Estimates for ideal, clean interfaces

Pd<sub>7</sub>Se<sub>2</sub> (001) [P2<sub>1</sub>/c] grown on Zr<sub>2</sub>Si (101) [I4/mcm]
functional: ML-predicted r2SCAN+rVV10
work of separation W<sub>sep</sub>: 3.9 J/m2

Im-3m W(110) on Fd-3m LaRh2(111)
functional: ML-predicted r2SCAN+rVV10
work of separation W<sub>sep</sub>: 3.5 J/m2